Rough figures, taken from calculations and perturbed at random

approximate HSE06 predicts that the +5 state of Ta on interstitial sites in garnet Y3Al5O12 (remark: In r2SCAN a form with the displaced host atom further from the guest, or the host further rearranged, lies up to 0.5 eV below the lowest compact form) has a migration barrier (in all three dimensions) of 2.55 eV.
approximate HSE06 gives a nearest-neighbor pair of a silicon atom occupying a zinc site and sulfur in place of one oxygen atom in wurtzite ZnO a binding energy when E_F lies at the conduction band's bottom of -0.54 eV.
approximate HSE06 gives a complex of the In_Si substitutional defect and Zn on the Si sublattice at nearest-neighbour separation in silicon a binding energy (positive if they attract) (Fermi level at the conduction band's bottom) of 0.04 eV.
approximate HSE06 gives Sr on the Hf sublattice in the first coordination shell of Sr on the Hf sublattice in monoclinic HfO2 (remark: the host may rearrange around Sr_Hf–Sr_Hf(0); the host may rearrange around Sr_Hf–Sr_Hf(-2)) a (0/-2) level measured from the valence band maximum of 1.58 eV.
approximate r2SCAN predicts that interstitial As, q = +1 in ZnSe (F-43m) (zinc-blende) has a hopping barrier for long-range diffusion (in all three dimensions) of 0.32 eV.
approximate HSE06 predicts that Be at a site normally held by Ga and the As-on-N substitution side by side in wurtzite GaN (remark: As_N–Be_Ga can rearrange into a lower defect) has a binding energy of the complex formed via As_N(+1) + Be_Ga(0) → As_N–Be_Ga(+1) of 2.32 eV.
approximate r2SCAN predicts that Ca migration by the interstitial mechanism in SiO2 (P3221) (α-quartz, charge +2) has a migration energy (along [0 0 1]) of 0.02 eV.
approximate HSE06 gives a vacancy of F next to interstitial H in CaF2 (Fm-3m) (remark: the atom fills the vacancy) an energy of the +2/0 transition above the valence band top of 4.6 eV.
approximate HSE06 predicts that substitutional C on the Al site as a nearest neighbour of Ti on the Al sublattice in sapphire (Al2O3) (remark: C_Al–Ti_Al(-3) has rearranged away from the named sites; C_Al–Ti_Al(-4) has rearranged away from the named sites; the host may rearrange around C_Al–Ti_Al(-4)) has a ε(-3/-4) above the valence band maximum of 6.51 eV.
approximate HSE06 predicts that Sb occupying one Ge site in the first coordination shell of the V_Ge defect in tetragonal GeO2 (remark: the host may rearrange around Sb_Ge–v_Ge(+1); the host may rearrange around Sb_Ge–v_Ge(0)) has a transition level above valence band (+1/0) of 1.67 eV.
approximate HSE06 predicts that the N vacancy in the first coordination shell of one C atom in place of a host Si atom in β-Si3N4 (P63/m) (remark: C_Si–v_N can rearrange into a lower defect) has a ε(+1/0) − E_V of 3.12 eV.
approximate HSE06 gives the O monovacancy adjacent to an empty Zr lattice site in monoclinic ZrO2 a -2/-3 level, VBM-referenced of 5.08 eV.
approximate HSE06 predicts that the nearest-neighbour configuration of the Ti-on-Hf substitution and La on the Hf sublattice in Hf0.5Zr0.5O2 in hafnia's polar orthorhombic form, with Hf and Zr in alternate (001) planes (remark: the host may rearrange around La_Hf–Ti_Hf(+1); the host may rearrange around La_Hf(+1)) has a binding energy of the +1 complex of 0.42 eV.
approximate HSE06 hybrid DFT gives a H interstitial paired with a vanadium dopant on a Si site in 4H-SiC (P6_3mc) a transition level above valence band (+2/+1) of 0.12 eV.
approximate HSE06 gives vacancy-assisted N on O sites (with V_O) with charge +1 in hafnon, HfSiO4 (remark: In r2SCAN a form with the empty site further from the guest, or the host further rearranged, lies up to 0.4 eV below the lowest compact form) a migration barrier (along [1 0 0]) of 2.32 eV.
approximate HSE06 gives a missing Mg atom beside a vacancy on the Mg site in B1 MgO a ε(-2/-3) − E_V of 1.9 eV.
approximate HSE06 gives an Al_B substitution paired with O in place of one N atom in h-BN a +1/0 charge-state transition energy above the VBM of 4.22 eV.
approximate HSE06 predicts that one Sn atom in place of a host In atom directly beside an extra H atom between lattice sites in InGaZnO4 (P2/m) (an ordered alloy) has a binding energy with pair and constituents neutral of -0.68 eV.
approximate HSE06 gives S replacing a N atom paired with an extra, interstitial N atom in wurtzite AlN a binding energy of the complex formed via S_N(+1) + N_i(0) → S_N–N_i(+1) of -0.17 eV.